Surrogate-model predictions

formula  symmetry  case  theory  result
diamond (carbon)  -  In substitutional paired with Mn in an interstitial position  surrogate HSE06  binding energy of the complex (energy released on pairing) for neutral defects 4.88 eV
monoclinic HfO2  P21/c  Na on Hf's site next to Re on Hf's site  estimated HSE06  binding energy of the complex (energy released on pairing) for (Na_{Hf}-Re_{Hf})⁰ from Na_{Hf}³⁻ + Re_{Hf}³⁺ 2.46 eV
monoclinic zirconia  -  K substitutional on Zr paired with a Ta substitutional on Zr  estimated HSE06  binding energy of the complex (energy released on pairing) for (K_{Zr}-Ta_{Zr})³⁻ from K_{Zr}³⁻ + Ta_{Zr}⁰ 0.18 eV
bixbyite indium oxide  -  Be in an interstitial position paired with H in an interstitial position  estimated HSE06  binding energy of the complex (energy released on pairing) for (Beᵢ-Hᵢ)⁺ from Beᵢ²⁺ + Hᵢ⁺ + 2 e⁻ -0.23 eV
rutile GeO2  P42/mnm  B on Ge's site next to Ti on Ge's site  ML-estimated HSE06  binding energy of the complex (energy released on pairing) for (B_{Ge}-Ti_{Ge})⁻ from B_{Ge}⁻ + Ti_{Ge}⁰ 0.15 eV
IGZO  P2/m  Ag substitutional on Ga paired with a Ga-site vacancy, an ordered alloy  ML-estimated HSE06  binding energy of the complex (energy released on pairing) for (Ag_{Ga}-V_{Ga})⁴⁻ from Ag_{Ga}²⁻ + V_{Ga}²⁻ -0.74 eV
beta-Ga2O3  C2/m  Sc on Ga's site next to Zr on Ga's site  surrogate HSE06  binding energy of the complex (energy released on pairing) for (Sc_{Ga}-Zr_{Ga})⁺ from Sc_{Ga}⁰ + Zr_{Ga}⁺ 0.08 eV
zinc-blende gallium arsenide  F-43m  N substitutional on As paired with C in an interstitial position  estimated HSE06  binding energy of the complex (energy released on pairing) for (N_{As}-Cᵢ)⁰ from N_{As}⁰ + Cᵢ⁰ 1.25 eV
quartz (silica)  P3₂21  Ba substitutional on Si paired with a Ga substitutional on Si  ML-estimated HSE06  binding energy of the complex (energy released on pairing) for (Ba_{Si}-Ga_{Si})²⁻ from Ba_{Si}⁻ + Ga_{Si}⁻ -0.12 eV
α-SnO  P4/nmm  interstitial Fe next to interstitial Li  ML-predicted HSE06  binding energy of the complex (energy released on pairing) for (Feᵢ-Liᵢ)³⁺ from Feᵢ²⁺ + Liᵢ⁺ -0.21 eV
silicon-I  -  F in an interstitial position paired with Mn in an interstitial position  ML-estimated HSE06  binding energy of the complex (energy released on pairing) for Fermi level in the middle of the gap 0.87 eV
zinc-blende GaP  F-43m  Lu on Ga's site next to interstitial O  estimated HSE06  binding energy of the complex (energy released on pairing) for neutral defects 0.36 eV
α-Al2O3  R-3c  I on O's site next to Si on Al's site  ML-HSE06  binding energy of the complex (energy released on pairing) for (I_{O}-Si_{Al})²⁺ from I_{O}⁺ + Si_{Al}⁺ -0.2 eV
h-boron nitride  P6₃/mmc  La substitutional on B paired with a Na substitutional on B  ML-estimated HSE06  binding energy of the complex (energy released on pairing) for (La_{B}-Na_{B})⁻ from La_{B}⁰ + Na_{B}⁻ 1.88 eV
wurtzite aluminum nitride  -  Be substitutional on Al paired with a Re substitutional on Al  ML-predicted HSE06  binding energy of the complex (energy released on pairing) for (Be_{Al}-Re_{Al})⁰ from Be_{Al}⁻ + Re_{Al}⁺ 0.69 eV
α-calcium fluoride  -  Ag substitutional on Ca paired with a Li substitutional on Ca  surrogate HSE06  binding energy of the complex (energy released on pairing) for (Ag_{Ca}-Li_{Ca})²⁻ from Ag_{Ca}⁻ + Li_{Ca}⁻ -0.14 eV
beta-silicon nitride  -  Fe substitutional on Si paired with a Sn substitutional on Si  surrogate HSE06  binding energy of the complex (energy released on pairing) for (Fe_{Si}-Sn_{Si})⁻ from Fe_{Si}⁻ + Sn_{Si}⁰ 0.02 eV
zinc-blende ZnSe  F-43m  vacancy of Se next to interstitial Fe  estimated HSE06  binding energy of the complex (energy released on pairing) for (V_{Se}-Feᵢ)²⁺ from V_{Se}²⁺ + Feᵢ⁰ 0.71 eV
HfZrO4  Pc  B on Zr's site next to interstitial Be, an ordered alloy  estimated HSE06  binding energy of the complex (energy released on pairing) for neutral defects 4.83 eV
ZB indium phosphide  -  O substitutional on P paired with a Ti substitutional on In  ML-predicted HSE06  binding energy of the complex (energy released on pairing) for neutral defects 0.61 eV
ZrSiO4  I41/amd  interstitial Fe next to interstitial Na  ML-predicted HSE06  binding energy of the complex (energy released on pairing) for (Feᵢ-Naᵢ)⁴⁺ from Feᵢ³⁺ + Naᵢ⁺ -0.96 eV
MgO  Fm-3m  Cl on O's site next to Sc on Mg's site  estimated HSE06  binding energy of the complex (energy released on pairing) for (Cl_{O}-Sc_{Mg})⁰ from Cl_{O}⁺ + Sc_{Mg}⁰ + e⁻ 0.7 eV
c-boron arsenide  -  Ba substitutional on B paired with a Si substitutional on As  ML-predicted HSE06  binding energy of the complex (energy released on pairing) for (Ba_{B}-Si_{As})⁻ from Ba_{B}⁰ + Si_{As}⁻ 0.39 eV
2H-tungsten disulfide  P6₃/mmc  In substitutional on W paired with a Re substitutional on W  estimated HSE06  binding energy of the complex (energy released on pairing) for (In_{W}-Re_{W})⁻ from In_{W}²⁻ + Re_{W}⁺ 0.96 eV
wurtzite zinc oxide  P6₃mc  Cu substitutional on Zn paired with Fe in an interstitial position  ML-estimated HSE06  binding energy of the complex (energy released on pairing) for neutral defects 1.11 eV
wurtzite gallium nitride  -  Zr substitutional on Ga paired with interstitial Ga  ML-HSE06  binding energy of the complex (energy released on pairing) for (Zr_{Ga}-Gaᵢ)⁰ from Zr_{Ga}⁺ + Gaᵢ⁺ + 2 e⁻ 0.74 eV
4H-silicon carbide  -  Na in an interstitial position paired with Na in an interstitial position  ML-estimated HSE06  binding energy of the complex (energy released on pairing) for (Naᵢ-Naᵢ)²⁺ from Naᵢ⁺ + Naᵢ⁺ -0.28 eV
germanium-I  -  Pt substitutional paired with a S substitutional  surrogate HSE06  binding energy of the complex (energy released on pairing) for Fermi level in the middle of the gap 1.46 eV